ML-HSE06 predicts that a CuNbO3Cl(100) slab (P-1) (from the bulk band edges) has an E_vac − E_VBM of 8.7 eV.
ML-r2SCAN+rVV10 predicts that amorphous Te78Se15Ge7 (remark: a learned potential made the glass) has a material density of 5.5 g cm⁻³.
ML-r²SCAN predicts that a Ta4Nb3V5In3C7(001) slab (C2/m) has a surface energy per unit area of 0.8 J m⁻².
ML-r2SCAN+rVV10 gives ML SnSe2 contacted by ZrC(100) a rigid work of separation of 0.9 J m⁻².
ML-r²SCAN predicts that GaTcO4 (I41md) has an estimated electronic band gap of 0.0 eV.
ML-r2SCAN with HSE06 band edges predicts that P_Ge in Ge5Si11 (P1) (remark: further charges may be stable) has an E(+1/0) - E_VBM of 1.0 eV.
ML-r2SCAN+rVV10 gives La4BiNSe2 (Cmcm) an unscreened plasma frequency of 2.0 eV.
ML-r2SCAN+rVV10 gives Sr2GaLuSe5 (Cmc2_1) (remark: without LO-TO splitting) a top zone-centre optical mode of 286 1/cm.
ML-DD-RSH-CAM predicts that Br_O in Sr7Zr(BO3)6 (R-3) (remark: further charges may be stable) has an E(+1/0) - E_VBM of 5.9 eV.
ML-r2SCAN and HSE06 gives ZnMgCr4Se8 (F-43m) a static εr of 11.
ML-r2SCAN with HSE06 band edges predicts that Co_O in Mg4ZnO5 (C2/m) (at the chemical potential limit most favorable to the defect) (remark: further charges may be stable) has a defect formation enthalpy with the Fermi energy at midgap of 5.0 eV.
ML-r2SCAN+rVV10 with HSE06 band edges gives Pd_Mo in MoS2 (P6_3/mmc) (remark: further charges may be stable) an E(0/−1) - E_VBM of 0.6 eV.
ML-r2SCAN with hybrid band edges predicts that the amorphous Ti0.7P0.3O2.15/GaN heterojunction (remark: a learned potential made the glass; this method failed a lab check) has a conduction-edge offset (Ti0.7P0.3O2.15 minus GaN) of 1.2 eV.
ML-r²SCAN gives the Al host with La solute at T = 800 K a Gibbs free energy of grain boundary segregation of -1.8 eV.
ML-r²SCAN predicts that amorphous Ni86Si10Fe4 (remark: a learned potential made the glass) has a formation energy per atom (E_form) of 0.0 eV per atom.
ML-HSE06 predicts that amorphous La39Si37Al24 oxide (remark: a learned potential made the glass) has an estimated Eg including tail states of 5.6 eV.